# ML estimates for materials that may not exist (not calculations)

ML-r2SCAN+U, with PBEsol+U's ε∞ run on Mn2O12SiTi3 (Cmmm) finished: total (electronic + ionic) dielectric constant = 51
ML-DFT-r2SCAN run on GeO4Pb (Pbcn) finished: total (electronic + ionic) dielectric constant = 19
ML-r2SCAN+U, with HSE06's ε∞ run on neodymium samarium aluminum oxide Nd3SmAl4O12 (Pnma) finished: total (electronic + ionic) dielectric constant = 19
ML-DFT-r2SCAN run on erbium mercury oxide Er2HgO4 (C2/m) finished: total (electronic + ionic) dielectric constant = 14
ML-r2SCAN and r2SCAN+rVV10 run on TlIn5Se8 (C2/m) finished: total (electronic + ionic) dielectric constant = 33
ML-PBEsol+U run on rubidium barium niobium oxide RbBaNbO4 (Pnma) finished: total (electronic + ionic) dielectric constant = 12
ML-r2SCAN+U and HSE06 run on GdFe3(GaO3)4 (P-3m1) finished: total (electronic + ionic) dielectric constant = 21
ML-DFT-r2SCAN run on CdB2C2 (Pnnm) finished: total (electronic + ionic) dielectric constant = 13
ML-DFT-r2SCAN run on ScTa3(NO4)6 (R3) finished: total (electronic + ionic) dielectric constant = 10
ML-DFT-r2SCAN run on MgAl2SnO6 (C2/c) finished: total (electronic + ionic) dielectric constant = 9
ML-r2SCAN and HSE06 run on cadmium ruthenium fluoride Cd2RuF8 (C2/m) finished: total (electronic + ionic) dielectric constant = 7
ML-DFT-r2SCAN run on BaClO4F (P3) finished: total (electronic + ionic) dielectric constant = 7
ML-HSEsol run on ZnAlAsS (R3m) finished: total (electronic + ionic) dielectric constant = 9
ML-DFT-r2SCAN run on Br4K10O3 (P4/nmm) finished: total (electronic + ionic) dielectric constant = 10
ML-DFT-r2SCAN run on ScTa3In2Ge2O16 (C2/m) finished: total (electronic + ionic) dielectric constant = 25
ML-DFT-r2SCAN run on Ga4MgP4S (R3m) finished: total (electronic + ionic) dielectric constant = 10
ML-DFT-r2SCAN run on MnNa2O6Te (Pnc2) finished: total (electronic + ionic) dielectric constant = 11
ML-DFT-r2SCAN run on Y2(C2O4)(HPO3)2·4H2O (P-1) finished: total (electronic + ionic) dielectric constant = 5.9
ML-PBEsol+U run on Mn4O3(SO4) (P1) finished: total (electronic + ionic) dielectric constant = 10
ML-DFT-r2SCAN run on RbLaW2O8 (I-4) finished: total (electronic + ionic) dielectric constant = 11
ML-DFT-r2SCAN run on barium bismuth gallium oxide BaBi2Ga2O7 (C2) finished: total (electronic + ionic) dielectric constant = 11
ML-r2SCANh run on Li3SbO4 (P2/c) finished: total (electronic + ionic) dielectric constant = 12
ML-DFT-r2SCAN run on K10Ge(PO4)4 (P1) finished: total (electronic + ionic) dielectric constant = 8
ML-r2SCAN and r2SCAN+rVV10 run on sodium copper vanadium sulfide NaCu2VS4 (P-42m) finished: total (electronic + ionic) dielectric constant = 6.3
ML-DFT-r2SCAN run on SrCaO2 (P3) finished: total (electronic + ionic) dielectric constant = 13
ML-DFT-r2SCAN run on zinc hafnium niobium oxide ZnHfNb2O8 (C2/c) finished: total (electronic + ionic) dielectric constant = 26
ML-DFT-r2SCAN run on BaSe6TaTiTl (Cmc21) finished: total (electronic + ionic) dielectric constant = 51
ML-r2SCAN and PBEsol+U run on yttrium copper oxide YCu7O12 (Im-3) finished: total (electronic + ionic) dielectric constant = 49
ML-r2SCANh run on PrRb4S3ScSe10Si4 (C2/c) finished: total (electronic + ionic) dielectric constant = 9
ML-DFT-r2SCAN run on silver zinc indium telluride AgZnInTe3 (Cm) finished: total (electronic + ionic) dielectric constant = 12
ML-r2SCAN+U, with HSE06's ε∞ run on CaMnMo3O8 (P1) finished: total (electronic + ionic) dielectric constant = 15
ML-r2SCAN+U and HSE06 run on As2GeO4 (P-3c1) finished: total (electronic + ionic) dielectric constant = 8